Properties predicted by machine learning for real and hypothetical materials (not first-principles results)

compound, space group, functional, energy of formation [eV per atom]
Sr3LaP3, P21212, ML-HSE06 hybrid DFT, -1.34
Sr₃Pt₈Ge, R3m, ML-r2SCAN meta-GGA, -0.75